formula, space group, case, method, result
hexagonal Ru(0001) deposited on cubic NdSe(100), -, -, ML-r2SCAN+rVV10, contact potential across the interface 2.5 eV
PSe2Sn6Te3, C2/m, -, ML-r2SCAN+rVV10, ΔHf (incl. SOC) -0.3 eV per atom
Fe5Pt3 intermetallic, P63/mcm, -, ML-r²SCAN, maximum Drude plasma frequency 4.9 eV
TlTcH2I8, C2/m, -, ML-r2SCAN+rVV10, cohesive energy including spin-orbit coupling 2.1 eV per atom
Al2GeLi2S6, Cc, -, ML-r²SCAN, elastic modulus c66 19 GPa
magnesium copper silver oxide (MgCuAg2O4), P4/mmm, -, ML-r²SCAN, lowest volume plasmon energy Ep 3 eV
BaLaNiO6Ru, I-4, absolute temperature 300 K, ML-r2SCAN+U, phonon thermal conductivity parallel to c 3.4 W m⁻¹ K⁻¹
C11H6O3, C2/c, absolute temperature 300 K, ML-r²SCAN, Wigner coherence term as a percentage of total κL 17
NaCu2Ga3 intermetallic, Cmcm, -, ML-r²SCAN, bulk modulus under hydrostatic loading 69 GPa
NaAgAu2 intermetallic, P4/mmm, -, ML-r²SCAN, ε2^inter(3 eV) 4.3
Hf4SeTe5, C2/m, -, ML-r2SCAN+rVV10, spectral reflectance R(λ) at 633 nm 52 %
CaMoO4, I41/a, -, ML-r²SCAN, vibrational contribution to the free energy at 600 K -47 meV/atom
lithium molybdenum nitride (Li6MoN4), P42/nmc, -, ML-r²SCAN, infrared intensity IIR of the strongest IR-active phonon 2692 km/mol
Zn12Cu7Pt2 intermetallic, R-3m, -, ML-r²SCAN, ΔHf (incl. SOC) -0.2 eV per atom
francium magnesium iodide (FrMgI3), P63/mmc, -, ML-r2SCAN+rVV10, theoretical density 5.1 g/cc
lanthanum indium sulfide (LaInS2), C2/m, -, ML-r²SCAN, bulk modulus under hydrostatic loading 37 GPa